Machine-learning estimates for possibly hypothetical materials.

ZnSe0.0625Te0.9375/InAs on CdSe(110) by ML-HSE06 with spin–orbit coupling (remark: this method failed a lab check) -> hole barrier from the first layer into the second -0.13 eV
In0.8125Ga0.1875As0.8125Sb0.1875/AlSb on GaSb(001) by ML-HSE06 with spin–orbit coupling (remark: this method failed a lab check) -> hole barrier from the first layer into the second -0.01 eV
AlAs₀.₈₁₂₅P₀.₁₈₇₅/In₀.₁₂₅Al₀.₈₇₅As₀.₆₂₅P₀.₃₇₅ heterojunction, (110) orientation, at the in-plane lattice constant of GaAs by ML-HSE06 with spin–orbit coupling (remark: this method failed a lab check) -> hole barrier from the first layer into the second -0.01 eV
In₀.₅₆₂₅Al₀.₄₃₇₅As/Al₀.₆₈₇₅Ga₀.₃₁₂₅As₀.₅Sb₀.₅ heterojunction, (110) orientation, at the in-plane lattice constant of GaSb by ML-HSE06 with spin–orbit coupling (remark: this method failed a lab check) -> hole barrier from the first layer into the second -0.27 eV
GaSb/In0.75Al0.25Sb on InSb(110) by ML-HSE06 with spin–orbit coupling (remark: this method failed a lab check) -> hole barrier from the first layer into the second 0.29 eV
In₀.₈₇₅Al₀.₁₂₅As/GaAs₀.₄₃₇₅Sb₀.₅₆₂₅ heterojunction, (001) orientation, at the in-plane lattice constant of In₀.₇₅Al₀.₂₅As by ML-HSE06 with spin–orbit coupling (remark: this method failed a lab check) -> hole barrier from the first layer into the second -0.46 eV
InAs/In₀.₃₇₅Ga₀.₆₂₅P heterojunction, (001) orientation, at the in-plane lattice constant of GaSb by ML-HSE06 with spin–orbit coupling (remark: this method failed a lab check) -> hole barrier from the first layer into the second -0.02 eV
GaAs₀.₈₁₂₅P₀.₁₈₇₅/AlAs₀.₅P₀.₅ heterojunction, (001) orientation, at the in-plane lattice constant of InP by ML-HSE06 with spin–orbit coupling (remark: this method failed a lab check) -> hole barrier from the first layer into the second 0.64 eV
InAs₀.₇₅P₀.₂₅/AlAs₀.₃₁₂₅Sb₀.₆₈₇₅ heterojunction, (110) orientation, at the in-plane lattice constant of In₀.₃₇₅Al₀.₆₂₅As by ML-HSE06 with spin–orbit coupling (remark: this method failed a lab check) -> hole barrier from the first layer into the second -0.17 eV
ZnS0.4375Te0.5625/GaAs0.8125P0.1875 on In0.3125Al0.6875As(110) by ML-HSE06 with spin–orbit coupling (remark: this method failed a lab check) -> hole barrier from the first layer into the second -0.48 eV
In0.75Al0.25As0.5625P0.4375/In0.375Al0.5625Ga0.0625As on InP(001) by ML-HSE06 with spin–orbit coupling (remark: this method failed a lab check) -> hole barrier from the first layer into the second -0.04 eV
In0.3125Ga0.6875As/InAs0.3125P0.6875 on GaSb(110) by ML-HSE06 with spin–orbit coupling (remark: this method failed a lab check) -> hole barrier from the first layer into the second 0.37 eV
Si₀.₁₂₅Ge₀.₈₇₅/Si₀.₆₂₅Ge₀.₃₇₅ heterojunction, (001) orientation, at the in-plane lattice constant of Si₀.₉₃₇₅Ge₀.₀₆₂₅ by ML-HSE06 with spin–orbit coupling (remark: this method failed a lab check) -> hole barrier from the first layer into the second 0.53 eV
In₀.₅Ga₀.₅P/AlAs heterojunction, (110) orientation, at the in-plane lattice constant of InP by ML-HSE06 with spin–orbit coupling (remark: this method failed a lab check) -> hole barrier from the first layer into the second 0.10 eV
In₀.₄₃₇₅Al₀.₅₆₂₅P₀.₁₈₇₅Sb₀.₈₁₂₅/Al₀.₃₇₅Ga₀.₆₂₅As₀.₆₂₅P₀.₃₇₅ heterojunction, (001) orientation, at the in-plane lattice constant of InP by ML-HSE06 with spin–orbit coupling (remark: this method failed a lab check) -> hole barrier from the first layer into the second 0.68 eV
GaAs/In₀.₀₆₂₅Al₀.₄₃₇₅Ga₀.₅As heterojunction, (001) orientation, at the in-plane lattice constant of GaAs by ML-HSE06 with spin–orbit coupling (remark: this method failed a lab check) -> hole barrier from the first layer into the second 0.22 eV
CdSe/Al₀.₁₈₇₅Ga₀.₈₁₂₅Sb heterojunction, (110) orientation, at the in-plane lattice constant of AlAs₀.₂₅Sb₀.₇₅ by ML-HSE06 with spin–orbit coupling (remark: this method failed a lab check) -> hole barrier from the first layer into the second -1.47 eV
In₀.₃₁₂₅Ga₀.₆₈₇₅As/Hg₀.₅Zn₀.₃₇₅Cd₀.₁₂₅Se heterojunction, (110) orientation, at the in-plane lattice constant of Zn₀.₁₂₅Mg₀.₈₇₅Se by ML-HSE06 with spin–orbit coupling (remark: this method failed a lab check) -> hole barrier from the first layer into the second 0.49 eV
AlAs0.75P0.25/Al0.375Ga0.625As on GaAs(001) by ML-HSE06 with spin–orbit coupling (remark: this method failed a lab check) -> hole barrier from the first layer into the second -0.46 eV
In₀.₈₇₅Ga₀.₁₂₅As/CdSe₀.₁₂₅Te₀.₈₇₅ heterojunction, (110) orientation, at the in-plane lattice constant of Zn₀.₉₃₇₅Mg₀.₀₆₂₅Te by ML-HSE06 with spin–orbit coupling (remark: this method failed a lab check) -> hole barrier from the first layer into the second -0.09 eV
Al0.125Ga0.875As/In0.375Al0.625P on In0.125Al0.875As(001) by ML-HSE06 with spin–orbit coupling (remark: this method failed a lab check) -> hole barrier from the first layer into the second 0.70 eV
In0.25Ga0.75As/In0.4375Ga0.5625As on GaAs(001) by ML-HSE06 with spin–orbit coupling (remark: this method failed a lab check) -> hole barrier from the first layer into the second -0.06 eV
Ge/Si₀.₄₆₈₇₅Ge₀.₄₆₈₇₅Sn₀.₀₆₂₅ heterojunction, (110) orientation, at the in-plane lattice constant of Ge₀.₈₇₅Sn₀.₁₂₅ by ML-HSE06 with spin–orbit coupling (remark: this method failed a lab check) -> hole barrier from the first layer into the second 0.24 eV
In₀.₅₆₂₅Ga₀.₄₃₇₅As/Si₀.₁₂₅Ge₀.₈₇₅ heterojunction, (001) orientation, at the in-plane lattice constant of InP by ML-HSE06 with spin–orbit coupling (remark: this method failed a lab check) -> hole barrier from the first layer into the second -0.55 eV